Values estimated by a neural network:

ML-r2SCAN run on Zn2BIrRuPt (P4/mmm) finished: reflectance (450 nm) = 49 %
ML-r2SCAN+rVV10 run on Ca2BP (Cmcm) finished: reflectance (450 nm) = 31 %
ML-r2SCAN run on Ca2SbF6 (C2/c) finished: reflectance (450 nm) = 9 %
ML-r2SCAN run on W2Ge21Ga6 (Fm-3m) finished: reflectance (450 nm) = 53 %
ML-r2SCAN+rVV10 run on Sr4HTe2 (I-42d) finished: reflectance (450 nm) = 21 %
ML-r2SCAN run on MgRuCuP (C2/m) finished: reflectance (450 nm) = 45 %
ML-r2SCAN run on La2MgBi2 (I4/mmm) finished: reflectance (450 nm) = 44 %
ML-r2SCAN run on Sr2Rh3IrGa4 (P-4m2) finished: reflectance (450 nm) = 55 %